Learned estimates of DFT results for materials that may not exist

[ML-HSE06 + spin-orbit coupling] Si0.03125Ge0.875Sn0.09375/Si0.75Ge0.25 on GaAs(110) (remark: this method failed a lab check): electron barrier from the first layer into the second = -0.2 eV
[ML-HSE06 + spin-orbit coupling] GaSb/In0.5625Al0.3125Ga0.125As0.5Sb0.5 heterostructure grown on Al0.3125Ga0.6875Sb(001) (remark: this method failed a lab check): electron barrier from the first layer into the second = -0.2 eV
[ML-HSE06 + spin-orbit coupling] In0.9375Ga0.0625As0.5P0.5/Al0.75Ga0.25As0.375Sb0.625 heterostructure grown on InP(001) (remark: this method failed a lab check): electron barrier from the first layer into the second = 0.9 eV
[ML-HSE06 + spin-orbit coupling] Cd0.6875Hg0.3125S/In0.4375Al0.5625As0.5P0.5 heterostructure grown on InP(110) (remark: this method failed a lab check): electron barrier from the first layer into the second = 1.0 eV
[ML-HSE06 + spin-orbit coupling] Al0.6875In0.3125N/Ga0.125Al0.875N heterostructure grown on In0.0625Ga0.9375N(0001) (remark: this method failed a lab check): electron barrier from the first layer into the second = 1.3 eV
[ML-HSE06 + spin-orbit coupling] Si0.875Ge0.0625Sn0.0625/Ge0.25Si0.75 heterostructure grown on Si(001) (remark: this method failed a lab check): electron barrier from the first layer into the second = 0.1 eV
[ML-HSE06 + spin-orbit coupling] In0.5Ga0.5As0.9375Sb0.0625/In0.125Al0.75Ga0.125As0.6875Sb0.3125 heterostructure grown on InP(001) (remark: this method failed a lab check): electron barrier from the first layer into the second = 0.9 eV
[ML-HSE06 + spin-orbit coupling] Ga0.5625In0.4375Sb/Al0.875In0.125Sb heterostructure grown on GaSb(001) (remark: this method failed a lab check): electron barrier from the first layer into the second = 0.6 eV